Approximate values from a learned model:

ScPt(111)/tetragonal GeO2(100) by ML-r2SCAN+rVV10 (remark: this method failed a lab check) → work of separation 2.69 J/m²
AuCs4H2Cl (P2/m) by ML-r2SCAN+rVV10 → hole mass 1.58 m_e
Sc7In2Ga3 (Fd-3m), (331) face by ML-r2SCAN → work function 3.64 eV
C26H16N2Ge2 (P-1) by ML-r2SCAN+rVV10 → mean electron mass 3.9 m_e
Ag2Cr (P-3m1), neutral vacancy on the Cr sublattice, Cr-rich limit by ML-r2SCAN → defect formation energy 1.13 eV
MgB2C2 (Cmce), W dopant on a B site by ML-r2SCAN with HSE06 band edges (remark: further charges may be stable) → transition level above valence band (0/-1) 1.73 eV
Sc4VBiTe8 (P1) by ML-r2SCAN → bulk modulus 40.4 GPa
Cmcm Sr2Ta2O7(010) on I-42d CuInTe2(110), fit 2 by ML-r2SCAN+rVV10 with HSE06 band edges → valence offset (film less substrate) -3.25 eV
Ba8IrIn2 (C2/m), (20-1) surface by ML-PBEsol → surface energy 0.36 J/m2
amorphous Ni89Al6Mo5 by ML-r2SCAN (remark: a learned potential made the glass) → formation energy 0.04 eV/atom
Cd4Sr3Ba2P6 (P-3m1) by ML-r2SCAN → static permittivity 19.5
glassy Te54P40Se6 by ML-r2SCAN with HSE06's shift (remark: a learned potential made the glass; this method failed a lab check) → predicted Tauc gap 0.64 eV